C4H7Cl3O5S (space group C2/c) was studied in ML-DFT-HSE06, where its predicted band gap E_g equals 6.3 eV.